P-6m2 WN(10-10)/P-4m2 AlYP2(001) [zincblende (100)] / ML-r2SCAN+rVV10 with HSE06 band edges (remark: this method failed a lab check) / n-type SBH 0.62 eV
BiNb3Ta2Li4O12 (Cc) / ML-HSE06 hybrid DFT / optical permittivity ε_opt 7.11
Fd-3m LiZn(111) deposited on P2_1/c As2O3(010) / ML-r2SCAN+rVV10 (remark: this method failed a lab check) / work of separation W_sep 0.67 J m⁻²
SnRhY (Pnma) / ML-r2SCAN meta-GGA / bulk modulus K 112 GPa
stannous sulfate(0 1 0) surface (P-1), from the bulk band edges / ML-r2SCAN+rVV10 / ionisation energy 6.09 eV
AlAs0.5Sb0.5/In0.1875Ga0.8125As0.375Sb0.625 on GaSb(001) / ML-HSE06 + spin-orbit coupling (remark: this method failed a lab check) / valence band discontinuity ΔEv (positive if higher in AlAs0.5Sb0.5) -0.49 eV
B impurity in Ti at T = 600 K / ML-r2SCAN meta-GGA / GB segregation free energy -0.38 eV
Ba2As (Fm-3m) / ML-r2SCAN+rVV10 / formation energy -1.07 eV/atom
IrFe2CrBa4O12(1 1 0) surface (P2) / an ML model of the study of adsorption in HSE06 (starting from r2SCAN's structures) / Ead of F using HSE06 -0.52 eV
BaTiO3/K0.5Ag0.5NbO3 on NdGaO3(001) / an ML model of a dielectric-dependent hybrid + spin-orbit coupling (remark: this method failed a lab check) / valence band discontinuity ΔEv (positive if higher in BaTiO3) -0.26 eV
PtTiO3 (R3c) / ML-HSE06 hybrid DFT / optical permittivity ε_opt 8.5
β-(Al0.375Ga0.625)2O3/β-(Al0.75Ga0.25)2O3 heterostructure, coherently strained to (010)-oriented β-Al1.25In0.25Ga0.5O3 / an ML model of a dielectric-dependent hybrid + spin-orbit coupling (remark: this method failed a lab check) / valence band discontinuity ΔEv (positive if higher in β-Al0.75Ga1.25O3) 0.16 eV
quadruple perovskite Fe4Cu3PrO12 / ML-r2SCAN+U and HSE06 / optical permittivity ε_opt 7.55
MoNbHf(1 0 0) surface (I4mm) / ML-r2SCAN meta-GGA / WF 3.61 eV
YC2P (I-42d) / ML-r2SCAN meta-GGA / formation energy -0.41 eV/atom
Hf4C3(1 0 0) surface (Cmmm) / ML-RPBE / E_ads of OH (RPBE) -1.99 eV